Ba4MnO (space group No. 15) / ML-r²SCAN / transverse wave speed cT: 1.30 km s⁻¹
Sr2B7AsP12 (space group C2/m) / ML-r²SCAN / transverse wave speed cT: 4.33 km s⁻¹
Mn3Pt4Cu (space group I4/mmm) / ML-r²SCAN / transverse wave speed cT: 2.45 km s⁻¹
PdRhGeF (space group No. 129) / ML-r²SCAN / transverse wave speed cT: 1.94 km s⁻¹
HfFe2O6 (space group No. 8) / ML-r2SCAN+U / transverse wave speed cT: 3.13 km s⁻¹
Co4CuSi (space group I422) / ML-r²SCAN / transverse wave speed cT: 3.11 km s⁻¹
Dy3Ti11Si8Mo3 (space group P-6m2) / ML-r²SCAN / transverse wave speed cT: 3.69 km s⁻¹
Ca6CoZn (space group I4/mmm) / ML-r²SCAN / transverse wave speed cT: 2.61 km s⁻¹
SrSnGa (space group Imma) / ML-r²SCAN / transverse wave speed cT: 2.30 km s⁻¹
Sr6Sn2NF (space group No. 225) / ML-r2SCAN+rVV10 / transverse wave speed cT: 2.79 km s⁻¹
Ti3Ni2In (space group No. 123) / ML-r²SCAN / transverse wave speed cT: 2.89 km s⁻¹
AlSZn3 (space group No. 15) / ML-r²SCAN / transverse wave speed cT: 2.37 km s⁻¹
Rh5Cu2Al (space group I4/mmm) / ML-r²SCAN / transverse wave speed cT: 2.94 km s⁻¹
C12H14LaN8 (space group No. 14) / ML-r2SCAN+rVV10 / transverse wave speed cT: 2.07 km s⁻¹
La5Sc4Pt4 (space group No. 87) / ML-r²SCAN / transverse wave speed cT: 1.41 km s⁻¹
La4YNbGaCu15 (space group C2/m) / ML-r²SCAN / transverse wave speed cT: 1.84 km s⁻¹